# Properties predicted by machine learning for real and hypothetical materials

amorphous Ge8Ga2Se90 | ML-hybrid DFT (HSE06) (remark: a learned potential made the glass) | predicted gap without tail states: 2.22 eV
a-Al20.2Si7.5Sc6.3Mg5.5O60.4 | ML-DFT (r2SCAN) (remark: a learned potential made the glass) | predicted gap with tail states: 4.25 eV
a-Ta18.3Y11.3Si2.6O67.8 | ML-hybrid DFT (HSE06) (remark: a learned potential made the glass) | predicted gap with tail states: 4.89 eV
amorphous lanthanum-germanium-selenium (8 at.% La, 14 at.% Ge and 78 at.% Se) | ML-hybrid DFT (HSE06) (remark: a learned potential made the glass) | predicted gap without tail states: 2.27 eV
amorphous Sb78Al22 oxide | ML-hybrid DFT (HSE06) (remark: a learned potential made the glass) | predicted gap with tail states: 3.60 eV
a-Sc18.5Al12.7Ge7.3O61.5 | ML-DFT (r2SCAN) (remark: a learned potential made the glass) | predicted gap with tail states: 4.02 eV
amorphous silicon-arsenic-tellurium (13 at.% Si, 57 at.% As and 30 at.% Te) | ML-r²SCAN+D3 (remark: a learned potential made the glass) | predicted gap without tail states: 1.21 eV
a-Ti16.7La8.7Ta8O66.6 | ML-hybrid DFT (HSE06) (remark: a learned potential made the glass) | predicted gap with tail states: 4.36 eV
amorphous Sn8As7Se85 | ML-r²SCAN+D3 (remark: a learned potential made the glass) | predicted gap without tail states: 1.49 eV
a-Ti36.1La1.5O38N24.3 | ML-DFT (r2SCAN) (remark: a learned potential made the glass) | predicted gap with tail states: 1.98 eV
amorphous germanium-arsenic-sulfur (23 at.% Ge, 27 at.% As and 50 at.% S) | ML-hybrid DFT (HSE06) (remark: a learned potential made the glass) | predicted gap without tail states: 2.42 eV
a-Te18.7Sc10.8Y4.7Ti1.8O64.1 | ML-DFT (r2SCAN) (remark: a learned potential made the glass) | predicted gap with tail states: 2.79 eV
amorphous aluminum-germanium-selenium-sulfur (13 at.% Al, 42 at.% Ge, 16 at.% Se and 29 at.% S) | ML-hybrid DFT (HSE06) (remark: a learned potential made the glass) | predicted gap without tail states: 2.04 eV
amorphous As31Si47Te22 | ML-r²SCAN+D3 (remark: a learned potential made the glass) | predicted gap without tail states: 1.38 eV
a-Si17.9Al17.1Sr3O57N5 | ML-hybrid DFT (HSE06) (remark: a learned potential made the glass) | predicted gap with tail states: 4.83 eV
amorphous Mg-doped SiO2 (13 cation % Mg) | ML-DFT (r2SCAN) (remark: a learned potential made the glass) | predicted gap with tail states: 4.72 eV
amorphous S35Se65 | ML-r²SCAN+D3 (remark: a learned potential made the glass) | predicted gap without tail states: 1.89 eV
a-Si19.4Sr13.6La5.8O61.2 | ML-DFT (r2SCAN) (remark: a learned potential made the glass) | predicted gap with tail states: 4.38 eV
amorphous Al97Sr3 oxynitride with 23% N | ML-hybrid DFT (HSE06) (remark: a learned potential made the glass) | predicted gap with tail states: 4.04 eV
amorphous Sb oxide | ML-hybrid DFT (HSE06) (remark: a learned potential made the glass) | predicted gap with tail states: 3.37 eV
a-Si25.8La5.2Al3.8O65.2 | ML-DFT (r2SCAN) (remark: a learned potential made the glass) | predicted gap with tail states: 4.45 eV
amorphous gallium-germanium-tellurium-selenium (5 at.% Ga, 4 at.% Ge, 30 at.% Te and 61 at.% Se) | ML-hybrid DFT (HSE06) (remark: a learned potential made the glass) | predicted gap without tail states: 1.60 eV
a-Si27.8Ti6.1O62.8N3.3 | ML-hybrid DFT (HSE06) (remark: a learned potential made the glass) | predicted gap with tail states: 4.07 eV
a-Si27.9Mg11.4O48N12.8 | ML-hybrid DFT (HSE06) (remark: a learned potential made the glass) | predicted gap with tail states: 4.56 eV